Formula & Symmetry & Case & Functional & Remark & Result \\
\hline
orthorhombic europium copper sulfide (Eu₂CuS₃) & Pnma & - & ML-r²SCAN & - & orientation-averaged linear expansion coefficient α(300 K) 14.5 10⁻⁶/K \\
cubic ordered GaAs₀.₇₅P₀.₂₅ & P4̄3m & Co(Ga) center & an ML model of the study of a defect (r2SCAN, against HSE06's band edges) & further charges may be stable & defect formation energy (DFE) with E_F at the center of the band gap, under defect-favoring growth conditions 0.98 eV \\
tellurium in platinum at 400 K & - & - & ML-r²SCAN & - & grain boundary segregation free energy -0.81 eV \\
tetragonal cesium strontium bromide (Cs₂SrBr₄) & I4/mmm & - & ML-HSE06 & - & predicted band gap 5.41 eV \\
Fd-3m LaRu2(100) on P63/mmc WS2(0001) & - & - & ML-r2SCAN+rVV10 with HSE06 band edges & this method failed a lab check & barrier height Φ_Bn 0.56 eV \\
KNbO₃/PbSnO₃ heterojunction (substrate: SrTiO₃(001)) & - & - & an ML model of a dielectric-dependent hybrid with spin–orbit coupling & this method failed a lab check & VBO (KNbO₃ − PbSnO₃) -0.56 eV \\
Pnma SrSnO3(010) on R-3 CaPtF6(01-12) & - & - & ML-r2SCAN+rVV10 with HSE06 band edges & - & VBO (SrSnO₃ − CaPtF₆) 1.09 eV \\
hexagonal LaNi₂In intermetallic & P6₃/mmc & (101̄5) slab & ML-r²SCAN & - & workfunction 3.38 eV \\